Learned estimates of DFT results.

Ca1 O8 Pb1 V2 [No. 58] | ML-r2SCAN+U | CBM effective mass 1.93 m0
Br7 Cd3 Se1 [No. 156] | ML-r2SCAN+U+rVV10 | CBM effective mass 4.3 m0
As2 Ru3 Ti2 [No. 160] | ML-r2SCAN+rVV10 | CBM effective mass 1.12 m0
Li4Al3NbO8 [P3m1] | ML-DFT-r2SCAN | CBM effective mass 2.53 m0
Cd1 Cl14 H6 N2 Na9 Tl3 [No. 12] | ML-r2SCAN+rVV10 | CBM effective mass 1.12 m0
Al1 Cl6 Cs2 K1 [No. 225] | ML-r2SCAN+U+rVV10 | CBM effective mass 0.44 m0
CdV2O6 [Amm2] | ML-DFT-r2SCAN | CBM effective mass 2.35 m0
Be1 Mg2 N2 [No. 166] | ML-DFT-r2SCAN | CBM effective mass 0.32 m0
Al1 Li3 O8 P2 [No. 12] | ML-DFT-r2SCAN | CBM effective mass 0.57 m0
Be1 Cd1 Te2 [No. 33] | ML-r2SCAN+rVV10 | CBM effective mass 0.38 m0
KScUS5 [Cmcm] | ML-r2SCAN+rVV10 | CBM effective mass 9.9 m0
ordered HfSe$_{2.5}$S$_{0.5}$ [No. 6], carriers: electrons | ML-HSE06 with spin-orbit coupling where it matters, over all directions | CBM effective mass 0.40 m0